Properties predicted by machine learning for possibly hypothetical materials (not simulated directly)

compound & symmetry & case & theory & ΔH$_{sol}$ (elemental solute reference) [eV] \\
\hline
Cr & Fm-3m, cubic & titanium dissolved at low concentration & ML-r²SCAN & 0.3 \\